compound; space group; case; method; remark; result
BaMg2Pb2 intermetallic; P4/nmm, No. 129; -; ML-DFT (r2SCAN); -; plasma frequency 4.21 eV
C5H11GdO8; P2_1/m, No. 11; Gd/H site exchange, charge: 0; ML-DFT (r2SCAN); -; total energy change on exchanging the positions of two nearby atoms 4.39 eV
copper niobium vanadium telluride (Cu6NbVTe8); P-42m, No. 111; Si at the vanadium position (Si_V), Δμ at the growth limit of lowest defect ΔHf; ML-r2SCAN+rVV10 with HSE06 band edges; further charges may be stable; defect formation energy at mid-gap 0.83 eV
YAg; Cmcm; -; ML-DFT (r2SCAN); without LO-TO splitting; top zone-centre optical mode 154 cm^-1
Rh2Ge/aluminum nitride (000-1); -; -; ML-DFT (r2SCAN); -; γ_int 2.22 J/m²
calcium aluminum germanide (Ca2AlGe2); C2/m, No. 12; (310) surface; ML-DFT (r2SCAN); -; vacuum work function 3.51 eV
La3Zr6Ga2Ge4Pt4; P2/m, No. 10; (111) surface; ML-DFT (r2SCAN); -; γ_surf 1.44 J/m²
scandium monoselenide/InGaAs2(110); -; -; ML-DFT (r2SCAN); -; γ_int 0.10 J/m²
K2Rb4Zn3O3F6; P2, No. 3; -; ML-r2SCAN+rVV10; -; K0 42.1 GPa
RbLiU2S5; I4/mcm; at 300 K; ML-DFT (r2SCAN); -; lattice thermal conductivity without isotope scattering 1.70 W/m-K
hexagonal cadmium selenide (0001)A covered by tetragonal molybdenum dioxide (101); -; -; ML-r2SCAN+rVV10 with HSE06 band edges; this method failed a lab check; n-type Schottky barrier height -0.13 eV
Hf7H6N4; P2_1/c, No. 14; -; ML-r2SCAN+rVV10; -; estimated E_gap 0.00 eV
ZrGe2O6; C2/c, No. 15; -; ML-r2SCANh; -; ε(0) 9.1
Al5As3Te3; Pmm2, No. 25; -; ML-DFT (r2SCAN); -; r2SCAN electronic dielectric constant 7.85
Mo(110) on VB(101) (CrB structure); -; -; ML-r2SCAN+rVV10; this method failed a lab check; separation work 5.02 J/m²
zinc scandium nitride (ZnSc6N4); I4/mmm, No. 139; -; ML-DFT (r2SCAN); -; resistivity ρ at 300 K 28.2 μΩ-cm